Surrogate-model predictions

formula, theory, remark, result
tetragonal Ir3Si(001) with a B1 TbTe(100) overlayer, ML-r²SCAN+rVV10, -, separation work 2.88 J m⁻²
Al(111) on TaN(110) (rock salt structure), ML-r²SCAN+rVV10, "this method has passed no lab check, and failed one on pairs that react", ideal work of separation (W_sep) 3.44 J m⁻²
orthorhombic InPO4(011) with an A15 Nb3Au(100) overlayer, ML-r²SCAN+rVV10, this method failed a lab check: work of separation, separation work 2.55 J m⁻²
In(101) on PdCoO2(01−11) (delafossite structure), ML-r²SCAN+rVV10, "this method has passed no lab check, and failed one on pairs that react", ideal work of separation (W_sep) 2.02 J m⁻²